# Estimates from a network trained on simulations for possibly hypothetical materials

We ran ML-r2SCAN with HSE06 band edges on a ScNi$_2$Ga/AlN(000$\bar{1}$) Schottky contact (remark: this method failed a lab check) and found that its electron barrier is 1.6 eV. We ran ML-r2SCAN with HSE06 band edges on TiB on Si(110), with segregated Sc (remark: this method failed a lab check) and found that its electron barrier is 0.3 eV. We ran ML-r2SCAN with HSE06 band edges on CoZn13 on 6H-SiC(000-1) (remark: this method failed a lab check) and found that its electron barrier is 2.2 eV. We ran ML-r2SCAN with HSE06 band edges on V on CdSe(10-10) (remark: this method failed a lab check) and found that its electron barrier is -0.3 eV. When a MoB/Si(110) Schottky contact, with Pt segregation is calculated with ML-r2SCAN with HSE06 band edges (remark: this method failed a lab check), the electron barrier is 0.7 eV. When a V$_2$AlC/InAs(110) Schottky contact is calculated with ML-r2SCAN with HSE06 band edges (remark: this method failed a lab check), the electron barrier is -0.6 eV. We ran ML-r2SCAN with HSE06 band edges on a Mo$_2$C/CdS(000$\bar{1}$) Schottky contact (remark: this method failed a lab check) and found that its electron barrier is 0.4 eV. When a ScGa$_3$/ZnTe(001) Schottky contact is calculated with ML-r2SCAN with HSE06 band edges (remark: this method failed a lab check), the electron barrier is 0.9 eV. When a W$_2$B/AlGaN$_2$(000$\bar{1}$) Schottky contact is calculated with ML-r2SCAN with HSE06 band edges (remark: this method failed a lab check), the electron barrier is 1.2 eV. When a NiSi$_2$/GaN(000$\bar{1}$) Schottky contact is calculated with ML-r2SCAN with HSE06 band edges (remark: this method failed a lab check), the electron barrier is 0.1 eV. When an AuIn$_2$/diamond(100) Schottky contact is calculated with ML-r2SCAN with HSE06 band edges (remark: this method failed a lab check), the electron barrier is 4.5 eV. We ran ML-r2SCAN with HSE06 band edges on a Ni/AlN(000$\bar{1}$) Schottky contact (remark: this method failed a lab check) and found that its electron barrier is 3.2 eV. When YSn3 on 4H-SiC(000-1) is calculated with ML-r2SCAN with HSE06 band edges (remark: this method failed a lab check), the electron barrier is 2.3 eV. When a RuO$_2$/ZnO(0001) Schottky contact is calculated with ML-r2SCAN with HSE06 band edges (remark: this method failed a lab check), the electron barrier is 1.0 eV. When AgZn on β-Ga2O3(100) is calculated with ML-r2SCAN with HSE06 band edges (remark: this method failed a lab check), the electron barrier is 0.4 eV. We ran ML-r2SCAN with HSE06 band edges on HfW2 on 6H-SiC(000-1) (remark: this method failed a lab check) and found that its electron barrier is 1.3 eV. When Nb3In on Si(001) is calculated with ML-r2SCAN with HSE06 band edges (remark: this method failed a lab check), the electron barrier is 0.3 eV. When an YPt$_3$/AlN(000$\bar{1}$) Schottky contact is calculated with ML-r2SCAN with HSE06 band edges (remark: this method failed a lab check), the electron barrier is 2.9 eV. We ran ML-r2SCAN with HSE06 band edges on a Zr$_5$Pb$_3$/InP(100) Schottky contact (remark: this method failed a lab check) and found that its electron barrier is 0.3 eV. When CuS on AlSb(001) is calculated with ML-r2SCAN with HSE06 band edges (remark: this method failed a lab check), the electron barrier is 1.0 eV. When a WNi$_4$/Si(110) Schottky contact, with Au segregation is calculated with ML-r2SCAN with HSE06 band edges (remark: this method failed a lab check), the electron barrier is 0.6 eV. When a NbB/InP(100) Schottky contact is calculated with ML-r2SCAN with HSE06 band edges (remark: this method failed a lab check), the electron barrier is 0.4 eV. When Be on 4H-SiC(000-1) is calculated with ML-r2SCAN with HSE06 band edges (remark: this method failed a lab check), the electron barrier is 2.1 eV. When an IrO$_2$/O-terminated diamond(111) Schottky contact is calculated with ML-r2SCAN with HSE06 band edges (remark: this method failed a lab check), the electron barrier is 3.7 eV. When a Zr$_2$Pd/Si(111) Schottky contact is calculated with ML-r2SCAN with HSE06 band edges (remark: this method failed a lab check), the electron barrier is 0.3 eV. We ran ML-r2SCAN with HSE06 band edges on a Pb/H-terminated diamond(100) Schottky contact (remark: this method failed a lab check) and found that its electron barrier is 4.9 eV. We ran ML-r2SCAN with HSE06 band edges on Ni2Si on c-BN(110) (remark: this method failed a lab check) and found that its electron barrier is 2.9 eV. When ScCo on GaSb(110) is calculated with ML-r2SCAN with HSE06 band edges (remark: this method failed a lab check), the electron barrier is 0.2 eV. When YPt2 on AlP(001) is calculated with ML-r2SCAN with HSE06 band edges (remark: this method failed a lab check), the electron barrier is 0.5 eV. We ran ML-r2SCAN with HSE06 band edges on a TaMoN/AlGaN$_2$(0001) Schottky contact (remark: this method failed a lab check) and found that its electron barrier is 1.4 eV. We ran ML-r2SCAN with HSE06 band edges on a PdPb$_2$/GaSb(110) Schottky contact (remark: this method failed a lab check) and found that its electron barrier is 0.4 eV. We ran ML-r2SCAN with HSE06 band edges on a V$_3$Ir/AlAs(110) Schottky contact (remark: this method failed a lab check) and found that its electron barrier is 0.8 eV.